{"compound": "Zn0.1875Cd0.8125Se/In0.5Al0.5As heterojunction, strained to InP (001)", "method": "ML-HSE06 + spin-orbit coupling", "remark": "this method failed a lab check", "E_c(In0.5Al0.5As) - E_c(Zn0.1875Cd0.8125Se) [eV]": 0.53}
{"compound": "Cd0.375Mg0.625S0.1875Te0.8125/MgTe heterojunction, strained to CdTe (001)", "method": "ML-HSE06 + spin-orbit coupling", "remark": "this method failed a lab check", "E_c(MgTe) - E_c(Cd0.375Mg0.625S0.1875Te0.8125) [eV]": 0.70}
{"compound": "Hg0.0625Zn0.9375Te/MgSe on Ge(001)", "method": "ML-HSE06 + spin-orbit coupling", "remark": "this method failed a lab check", "E_c(MgSe) - E_c(Hg0.0625Zn0.9375Te) [eV]": -0.18}
{"compound": "ZnO/Mg0.0625Zn0.9375O heterojunction, strained to GaN (10−10)", "method": "ML-HSE06 + spin-orbit coupling", "remark": "this method failed a lab check", "E_c(Mg0.0625Zn0.9375O) - E_c(ZnO) [eV]": 0.08}
{"compound": "In0.1875Ga0.8125As0.6875Sb0.3125/In0.375Al0.625As heterojunction, strained to In0.125Al0.875Sb (001)", "method": "ML-HSE06 + spin-orbit coupling", "remark": "this method failed a lab check", "E_c(In0.375Al0.625As) - E_c(In0.1875Ga0.8125As0.6875Sb0.3125) [eV]": 0.54}
{"compound": "AlN/In0.125Al0.375Ga0.5N on Al0.1875Ga0.8125N(0001)", "method": "ML-HSE06 + spin-orbit coupling", "remark": "this method failed a lab check", "E_c(In0.125Al0.375Ga0.5N) - E_c(AlN) [eV]": -1.36}
{"compound": "AlAs0.3125Sb0.6875/Al0.1875Ga0.8125As heterojunction, strained to In0.5Al0.5P (110)", "method": "ML-HSE06 + spin-orbit coupling", "remark": "this method failed a lab check", "E_c(Al0.1875Ga0.8125As) - E_c(AlAs0.3125Sb0.6875) [eV]": 0.25}
{"compound": "In0.25Al0.4375Ga0.3125N/Al0.3125Ga0.6875N on GaN(10−10)", "method": "ML-HSE06 + spin-orbit coupling", "remark": "this method failed a lab check", "E_c(Al0.3125Ga0.6875N) - E_c(In0.25Al0.4375Ga0.3125N) [eV]": 0.50}
{"compound": "GaAs0.625P0.375/GaAs heterojunction, strained to Ge (110)", "method": "ML-HSE06 + spin-orbit coupling", "remark": "this method failed a lab check", "E_c(GaAs) - E_c(GaAs0.625P0.375) [eV]": -0.12}
{"compound": "In0.6875Al0.3125As0.9375Sb0.0625/CdS0.6875Se0.3125 heterojunction, strained to InAs (001)", "method": "ML-HSE06 + spin-orbit coupling", "remark": "this method failed a lab check", "E_c(CdS0.6875Se0.3125) - E_c(In0.6875Al0.3125As0.9375Sb0.0625) [eV]": -0.06}
{"compound": "In0.1875Al0.8125Sb/In0.375Al0.625As0.1875Sb0.8125 heterojunction, strained to In0.3125Ga0.6875Sb (001)", "method": "ML-HSE06 + spin-orbit coupling", "remark": "this method failed a lab check", "E_c(In0.375Al0.625As0.1875Sb0.8125) - E_c(In0.1875Al0.8125Sb) [eV]": -0.29}
{"compound": "In0.875Al0.125Sb/Al0.5625Ga0.4375Sb on In0.6875Al0.3125Sb(110)", "method": "ML-HSE06 + spin-orbit coupling", "remark": "this method failed a lab check", "E_c(Al0.5625Ga0.4375Sb) - E_c(In0.875Al0.125Sb) [eV]": 0.17}
{"compound": "ZnTe/Al0.3125Ga0.6875As0.8125P0.1875 on CdS0.1875Se0.8125(110)", "method": "ML-HSE06 + spin-orbit coupling", "remark": "this method failed a lab check", "E_c(Al0.3125Ga0.6875As0.8125P0.1875) - E_c(ZnTe) [eV]": -1.14}
{"compound": "ZnS0.6875Te0.3125/In0.125Ga0.875P on GaAs(001)", "method": "ML-HSE06 + spin-orbit coupling", "remark": "this method failed a lab check", "E_c(In0.125Ga0.875P) - E_c(ZnS0.6875Te0.3125) [eV]": -0.02}
{"compound": "In0.9375Al0.0625P/In0.875Al0.125As heterojunction, strained to AlAs (001)", "method": "ML-HSE06 + spin-orbit coupling", "remark": "this method failed a lab check", "E_c(In0.875Al0.125As) - E_c(In0.9375Al0.0625P) [eV]": -0.36}
{"compound": "Al0.375Ga0.625As/In0.4375Ga0.5625As0.6875P0.3125 on GaAs(001)", "method": "ML-HSE06 + spin-orbit coupling", "remark": "this method failed a lab check", "E_c(In0.4375Ga0.5625As0.6875P0.3125) - E_c(Al0.375Ga0.625As) [eV]": -0.49}